Estimates, from a fitted model

For each compound: ML-estimated elastic constant C13 [GPa]; ML-estimated formation enthalpy per atom [eV/atom]
MnGa2, 32.8, -0.19
BaMg(GeO3)2, 54, -2.57
hexagonal HfPd2 (P6/mmm, hexagonal), 128, -0.82
ErAsO4, 94, -2.72
F2, 2.73, -0.22
Mn0.98Mg0.01Sr0.01C0.92Ti0.08O3, 75, -1.90
Hf2N2Br, 49.0, -1.87
TbMn5, 30.4, -0.12
zinc metagermanate, 102, -1.94
InBTe3O9, 27.7, -1.53
AlCO3, 61, -2.39
hexagonal TaAl2 (P6/mmm, hexagonal), 78, -0.26
CsCoBr3, 7.3, -1.31
Ti0.9Ga0.1O2, 145, -3.17
MgNi2P8, 63, -0.36
Cd0.98Mn0.02O2H2, 20.4, -1.16
Ta15S19, 90, -1.11
Pb(HS)2, 12.8, -0.27
hexagonal Ga2W (P6_3/mmc, hexagonal), 96, -0.03
ZrNb10In2, 110, -0.11